Estimates for ideal, clean interfaces

LaSn₃(110) [Pm3̄m]/AgInSe₂(110) [I4̄2d] interface by ML-r²SCAN+rVV10 (remark: this method failed a lab check: work of separation) → ideal work of separation (W_sep) 1.02 J/m2